crystal & theory & remark & energy of formation ΔEf [eV atom⁻¹] \\
\hline
amorphous Zr0.75B0.14Si0.11 alloy & ML-DFT-r2SCAN & a learned potential made the glass & -0.2 \\
a-Sn0.48Ti0.29Bi0.23O1.89 & ML-r2SCAN+rVV10 & a learned potential made the glass & -2.2 \\
a-Te0.57Sb0.22Ge0.15Si0.06 & ML-r2SCAN+rVV10 & a learned potential made the glass & 0.0 \\
a-Hf0.69Ti0.13Ge0.12Si0.06Ox & ML-r2SCAN+rVV10 & a learned potential made the glass & -3.4 \\
a-B-Si-C (20 at.% Si and 17 at.% C, balance B, 1.852 g/cc) & ML-r2SCAN+rVV10 & a learned potential made the glass & 0.4 \\
amorphous silicon-nitrogen-hydrogen (62 at.% Si, 26 at.% N and 12 at.% H, 2.501 g/cc) & ML-r2SCAN+rVV10 & a learned potential made the glass & -0.3 \\
a-Mg0.41Al0.25Hf0.2Si0.14O1.47 & ML-r2SCAN+rVV10 & a learned potential made the glass & -3.2 \\
amorphous Sb46Te27Se27 & ML-r2SCAN+rVV10 & a learned potential made the glass & -0.1 \\
amorphous W0.38La0.27Si0.25Mo0.1 alloy & ML-DFT-r2SCAN & a learned potential made the glass & 0.0 \\
a-P0.53Bi0.47O2.03 & ML-r2SCAN+rVV10 & a learned potential made the glass & -2.0 \\
amorphous Si82Mg10Co8 oxide & ML-r2SCAN+rVV10 & a learned potential made the glass & -2.9 \\
amorphous La62Zr29N9 at 2.359 g/cm³ & ML-r2SCAN+rVV10 & a learned potential made the glass & -0.1 \\
amorphous Hf40Ti36La24 oxide & ML-r2SCAN+rVV10 & a learned potential made the glass & -3.6 \\
amorphous Hf94Si3In3 oxide & ML-r2SCAN+rVV10 & a learned potential made the glass & -3.7 \\
amorphous C96H4 at 2.281 g/cm³ & ML-r2SCAN+rVV10 & a learned potential made the glass & 0.6 \\
a-Si0.58Ti0.42Ox & ML-r2SCAN+rVV10 & a learned potential made the glass & -3.1 \\